Estimated by a model fitted to DFT

With ML-r2SCAN, we obtain for interstitial Hf atoms in the +4 charge state in bixbyite Y2O3 a migration enthalpy of 2.07 eV.
With ML-estimated HSE06, we obtain for S on C's site next to interstitial Na in C (Fd-3m) a binding energy of the pair in charge state -1 of 3.01 eV.
Calculations on Sc on Hf's site next to Zn on Zr's site in Hf0.5Zr0.5O2 in hafnia's polar orthorhombic form, with Hf and Zr in alternate (001) planes with estimated HSE06 yield a reaction energy gain for Sc_Hf(-1) + Zn_Zr(-2) → Sc_Hf–Zn_Zr(-3) of -0.2 eV.
With estimated HSE06, we obtain for In occupying one Sn site in the first coordination shell of W occupying one Sn site in rutile SnO2 (remark: shallow levels aren't counted) a (+1/0) level measured from the valence band maximum of 2.71 eV.
Calculations on a defect pair of Al substituting for Ga and a vanadium interstitial defect in GaN (gallium nitride) with ML-estimated HSE06 hybrid DFT (remark: shallow levels aren't counted) yield a transition level ε(+3/+2) measured from the VBM of 1.24 eV.
With estimated HSE06, we obtain for the C_i-C_i pair in wurtzite AlN (P63mc) (remark: shallow levels aren't counted) a thermodynamic charge transition level (-1/-2) from the valence band of 4.2 eV.
With ML-predicted HSE06, we obtain for the nearest-neighbour pair of a vacancy left by a missing O atom and P substituting for O in β-Ga2O3 (remark: shallow levels aren't counted) a +3/+1 level below the conduction band minimum of 2.38 eV.
With ML-DFT-r2SCAN, we obtain for vanadium migration by the interstitial mechanism in CaF2 (Fm-3m) (fluorite-type, charge +3) a migration barrier of 2.18 eV.
With ML-r2SCAN, we obtain for the P_O-V_O pair carrying total charge -1 in ZnO (wurtzite) a hopping barrier for long-range diffusion of 2.85 eV.
With surrogate HSE06, we obtain for the C_i-Co_i complex in silicon a reaction energy gain for C_i(0) + Co_i(+1) → C_i–Co_i(+1) of 0.99 eV.
Calculations on the F_O-Se_O pair in bixbyite In2O3 with surrogate HSE06 yield a E_B (neutral) of 0.18 eV.
With ML-predicted HSE06, we obtain for substitutional nitrogen on the carbon sublattice paired with selenium at a carbon site in 4H-SiC (remark: shallow levels aren't counted) a (0/-1) level measured from the valence band maximum of 3.13 eV.
With ML-predicted HSE06, we obtain for a vacancy on the O sublattice as a nearest neighbour of a single Li atom replacing Hf in monoclinic HfO2 a binding energy (positive if they attract) (Fermi level at the host's own trapped hole's level) of 0.64 eV.
Calculations on a complex of the Al-on-Ge substitution and the Ge_i defect at nearest-neighbour separation in SiGe, ordered as zinc blende (the real alloy is random) with ML-predicted HSE06 (remark: shallow levels aren't counted) yield a +1/-1 level relative to the VBM of 0.93 eV.
With ML-predicted HSE06, we obtain for Ba occupying one W site directly beside one Li atom in an interstitial position in 2H-WS2 (P63/mmc) a neutral complex dissociation energy of 1.82 eV.
Calculations on the H_i defect with the Zn_Ti substitutional defect as its nearest neighbour in antiferrodistortive SrTiO3 with surrogate HSE06 yield a binding energy of the +1 complex of 0.26 eV.
With ML-estimated HSE, we obtain for a magnesium dopant on a germanium site complexed with a vanadium interstitial in rutile germanium oxide (#136) (remark: shallow levels aren't counted) a trap level E_t − E_v (2+/+) of 0.21 eV.
With ML-predicted HSE06, we obtain for a nearest-neighbor pair of a F_O substitution and Ca on the Si site in α-quartz SiO2 (remark: shallow levels aren't counted) a CBM-referenced depth of ε(0/-1) of 5.69 eV.
With ML-estimated r2SCAN, we obtain for the +1 state of interstitial Cr atoms in α-Al2O3 an activation energy for migration of 3.26 eV.
With ML-predicted HSE06, we obtain for a complex of the O interstitial and a single Li atom replacing Mo at nearest-neighbour separation in 2H-MoS2 (P63/mmc) a binding energy (positive if they attract) (Fermi level at mid-gap) of 0.91 eV.
With estimated HSE06, we obtain for a nearest-neighbor pair of Zr at a Ti site and a Mg atom occupying a Ti site in anatase TiO2 a binding energy for Mg_Ti(+1) + Zr_Ti(0) → Mg_Ti–Zr_Ti(+1) of 0.07 eV.
Calculations on Pd hopping via vacancies in CoSi2 (Fm-3m) (fluorite-type, on Si's site, paired with a vacancy of Si) with ML-estimated r2SCAN yield a diffusion barrier of 1.74 eV.
Calculations on the W interstitial with charge +2 in tetragonal ZrO2 with ML-predicted r2SCAN yield a rate-limiting migration barrier of 2.51 eV.
Calculations on the 1NN complex of the O interstitial with Ga occupying one Si site in β-Si3N4 with ML-HSE06 (remark: shallow levels aren't counted) yield a 0/-1 charge-state transition energy above the VBM of 0.96 eV.
Calculations on one P atom in place of a host Si atom directly beside Sr substituting for Si in hafnon, HfSiO4 with ML-estimated HSE06 yield a binding energy for E_F pinned at the valence band's top of -0.46 eV.
Calculations on the Y_Sc substitutional defect adjacent to substitutional C on the O site in bixbyite Sc2O3 with surrogate HSE06 yield an equilibrium binding energy at the conduction band's bottom of 0.15 eV.
With ML-estimated HSE06, we obtain for In in place of one Mg atom next to a P_O substitution in MgO (Fm-3m) (remark: shallow levels aren't counted) a transition level for +4/+2 relative to the VBM of 0.66 eV.
With ML-estimated r2SCAN, we obtain for Be in interstitial configuration in the +2 charge state in GaP (zinc-blende) a kinetic barrier to long-range diffusion of 0.68 eV.
With ML-estimated HSE06, we obtain for a pair made of a lithium interstitial and a vanadium interstitial in A-type La2O3 (remark: shallow levels aren't counted) a charge-state transition level (0/+) under the CBM of 0.86 eV.
Calculations on the interstitial S atom with charge -2 in ZrSiO4 (I41/amd) (zircon-type) with surrogate HSE06 yield a migration barrier of 0.43 eV.
With ML-predicted HSE06, we obtain for a complex of Na substituting for Al and a Be interstitial in zinc-blende AlAs a binding energy (positive if they attract) (Na_Al(-1) + Be_i(+2) → Na_Al–Be_i(+1)) of 1.62 eV.
With ML-HSE06, we obtain for Ag on Ce's site next to a vacancy of Ce in fluorite CeO2 (remark: shallow levels aren't counted) a -6/-7 charge-state transition energy above the VBM of 2.23 eV.